Estimated by a model fitted to DFT

| Compound | Functional | Remark | Work of separation [J/m²] |
|---|---|---|---|
| K (110)/antifluorite-structured Na2O (111) interface | ML-r²SCAN+rVV10 | this method failed a lab check: a work of adhesion's change between two substrates | 0.23 |
| PaN (100)/Bi2SiO5 (100) | ML-r²SCAN+rVV10 | this method failed a lab check: work of separation | 3.82 |